Estimates for ideal, clean interfaces

crystal	method	remark	ideal work of separation [J/m²]
α-Ta(110) deposited on orthorhombic BiInO3(010)	ML-predicted r²SCAN+rVV10	this method failed a lab check: work of separation	3.89